Machine-learning estimates for known or invented materials (not calculations):

Crystal & Space group & Functional & Clamped-ion polarisability [Å³ per formula unit] \\
\hline
BaSe & Fm-3m, No. 225 & ML-r2SCAN and r2SCAN+rVV10 & 9 \\
Ca(AsF$_{6}$)$_{2}$ & Cmc2$_{1}$, No. 36 & ML-HSE06 & 11 \\
Ca$_{2}$Mg$_{3}$CdNiS$_{7}$ & P1, No. 1 & ML-HSE06 & 37 \\
NaPrTe$_{4}$ & P4/nbm, No. 125 & ML-r2SCAN and r2SCAN+rVV10 & 35 \\